| formula | space group | case | method | remark | result |
|---|---|---|---|---|---|
| a-Ga-Sr-O-N (cation ratio Ga:Sr = 74:26, N/(N+O) = 0.37) | - | - | ML-HSE06 hybrid DFT | a learned potential made the glass | estimated band gap including tail states 3.11 eV |
| UZn₂Cr₂ | I4/mmm, no. 139 | (112) facet | ML-r2SCAN+rVV10 | - | vacuum work function 3.92 eV |
| bcc Pd | - | isolated Rh impurity | ML-r2SCAN meta-GGA | - | dissolution energy from the elemental solute 0.26 eV |
| Ag(111) (Fm-3m)/6H SiC(0001)A stack, lattice match 2 | - | - | ML-r2SCAN+rVV10 with HSE06 band edges | this method failed a lab check | n-type barrier height 1.50 eV |